| Formula | Symmetry | Method | Result |
|---|---|---|---|
| ThNi$_{5}$Si$_{3}$ | Cmcm, No. 63 | ML-r²SCAN, quasi-harmonic to first order | r2SCAN-calculated average linear thermal expansivity at T = 300 K 9.6 ×10⁻⁶ K⁻¹ |
| Mo$_{3}$GaSi$_{5}$ | Fmm2, No. 42 | ML-r2SCAN meta-GGA | α$_{V}$/3 at 300 K 7.7 ×10⁻⁶ K⁻¹ |
| CoInO$_{3}$ | P6$_{3}$/mmc, No. 194 | ML-r²SCAN, quasi-harmonic to first order | r2SCAN-calculated average linear thermal expansivity at T = 300 K 5.4 ×10⁻⁶ K⁻¹ |
| CsLi$_{2}$As | Fm$\bar{3}$m, No. 225 | ML-r²SCAN+rVV10, quasi-harmonic to first order | r2SCAN-calculated average linear thermal expansivity at T = 300 K 32.7 ×10⁻⁶ K⁻¹ |